Estimates from a network trained on simulations for materials that may not exist.

With ML-r2SCAN, we obtain for RhAu2In2Bi2 (space group No. 12) a plasma frequency along the direction where it is highest of 5.38 eV.